# Predictions of a model fitted to DFT for real and hypothetical materials

Crystal, Method, Remark, Result
"AlAs–Al0.6875Ga0.3125P0.875Sb0.125 heterointerface, (001) orientation, at the in-plane lattice constant of GaAs0.5625P0.4375", ML-HSE06+SOC, this method failed a lab check, conduction band lineup (Al0.6875Ga0.3125P0.875Sb0.125 measured from AlAs) -0.1 eV
AlAs0.6875Sb0.3125/Al0.1875Ga0.8125As0.6875Sb0.3125 on AlAs(001), ML-HSE06+SOC, this method failed a lab check, conduction band lineup (Al0.1875Ga0.8125As0.6875Sb0.3125 measured from AlAs0.6875Sb0.3125) 0.2 eV
"InGaAs (In content 87.5%)–In0.4375Ga0.5625As0.8125Sb0.1875 heterointerface, (110) orientation, at the in-plane lattice constant of Ge", ML-HSE06+SOC, this method failed a lab check, conduction band lineup (In0.4375Ga0.5625As0.8125Sb0.1875 measured from In0.875Ga0.125As) 0.3 eV
"MgZnO (Mg content 25%)–In0.125Al0.125Ga0.75N heterointerface, (10−10) orientation, at the in-plane lattice constant of ZnO", ML-HSE06+SOC, this method failed a lab check, conduction band lineup (In0.125Al0.125Ga0.75N measured from Mg0.25Zn0.75O) -0.2 eV
"GaP–InAlP (In content 81.25%) heterointerface, (001) orientation, at the in-plane lattice constant of GaAs", ML-HSE06+SOC, this method failed a lab check, conduction band lineup (In0.8125Al0.1875P measured from GaP) 0.1 eV
"AlAsP (P content 31.25%)–InAlAs (In content 6.25%) heterointerface, (001) orientation, at the in-plane lattice constant of Zn0.6875Cd0.3125Se", ML-HSE06+SOC, this method failed a lab check, conduction band lineup (In0.0625Al0.9375As measured from AlAs0.6875P0.3125) 0.2 eV
GaAs/In0.0625Al0.1875Ga0.75P on Si0.375Ge0.625(001), ML-HSE06+SOC, this method failed a lab check, conduction band lineup (In0.0625Al0.1875Ga0.75P measured from GaAs) 0.0 eV
"AlAsP (P content 12.5%)–InAlAs (In content 25%) heterointerface, (001) orientation, at the in-plane lattice constant of Si0.5Ge0.5", ML-HSE06+SOC, this method failed a lab check, conduction band lineup (In0.25Al0.75As measured from AlAs0.875P0.125) 0.1 eV
In0.0625Ga0.9375Sb/InAs on In0.625Ga0.375As0.4375P0.5625(001), ML-HSE06+SOC, this method failed a lab check, conduction band lineup (InAs measured from In0.0625Ga0.9375Sb) -0.9 eV
Al0.5Ga0.5Sb/InAs0.9375Sb0.0625 on InAs(001), ML-HSE06+SOC, this method failed a lab check, conduction band lineup (InAs0.9375Sb0.0625 measured from Al0.5Ga0.5Sb) -1.3 eV
In0.6875Ga0.3125P/AlAs0.25P0.75 on Ge(110), ML-HSE06+SOC, this method failed a lab check, conduction band lineup (AlAs0.25P0.75 measured from In0.6875Ga0.3125P) -0.1 eV
"Si0.6875Ge0.21875Sn0.09375–SiGe (Ge content 75%) heterointerface, (110) orientation, at the in-plane lattice constant of ZnS0.625Te0.375", ML-HSE06+SOC, this method failed a lab check, conduction band lineup (Si0.25Ge0.75 measured from Si0.6875Ge0.21875Sn0.09375) 0.2 eV
"InGaAs (In content 56.25%)–HgZnSe (Hg content 68.75%) heterointerface, (001) orientation, at the in-plane lattice constant of InP", ML-HSE06+SOC, this method failed a lab check, conduction band lineup (Hg0.6875Zn0.3125Se measured from In0.5625Ga0.4375As) -0.5 eV
"InGaAs (In content 37.5%)–GaAsSb (Sb content 18.75%) heterointerface, (110) orientation, at the in-plane lattice constant of Ge", ML-HSE06+SOC, this method failed a lab check, conduction band lineup (GaAs0.8125Sb0.1875 measured from In0.375Ga0.625As) 0.3 eV
"In0.9375Ga0.0625As0.3125P0.6875–In0.3125Al0.625Ga0.0625As0.9375P0.0625 heterointerface, (110) orientation, at the in-plane lattice constant of InP", ML-HSE06+SOC, this method failed a lab check, conduction band lineup (In0.3125Al0.625Ga0.0625As0.9375P0.0625 measured from In0.9375Ga0.0625As0.3125P0.6875) 0.5 eV
GaSb/In0.6875Al0.125Ga0.1875As on Ge(110), ML-HSE06+SOC, this method failed a lab check, conduction band lineup (In0.6875Al0.125Ga0.1875As measured from GaSb) -0.3 eV